Estimates, from a fitted model

Columns: ML-estimated average atomic volume [Å³/atom]; ML-estimated formation energy [eV/atom]; ML-estimated bulk modulus B [gigapascals]
Y2Er2Mo3Br2O14 15.94 -2.8 80
SbTe6IF6 25.8 -1.2 21
GdEu0.04Sm2.96O 25.7 -1.3 62
RbGdC2O6 13.80 -2.4 55
B7H9Sb2N2 12.49 -0.16 14
LiH4Tl3O5S 14.50 -1.1 22
Cs6Na5Gd3F20 18.42 -3.5 37
Nd2Pd7P4 (Pmn21) 16.39 -0.9 140
IrCNF5 13.53 -1.3 20
Ba3NdRu2S9 23.8 -1.5 60
orthorhombic LaAlCl4 (Pnma, no. 62) 27.3 -2.2 26
SmZnGe 21.2 -0.73 77
K5Hf2HP4 27.3 -0.73 25
SrCo2H2O5 10.24 -1.6 80
AgB5BrH4N2O6 (P21/c) 11.22 -1.6 36
Ba5Ta1.9N2.1O15 15.19 -2.6 66
HfSe5 25.6 -0.74 28
Si9BI5Br2F2O2 27.5 -0.9 15
H9Se2AsC3SO7 11.27 -0.69 17
MnNbNO6 (Pbca) 12.46 -1.7 59
FePdF6 12.72 -2.0 24
NaSr3P5N8 13.55 -1.1 100
Yb2Gd 39.2 -0.07 19
GdPtSn 21.8 -1.1 110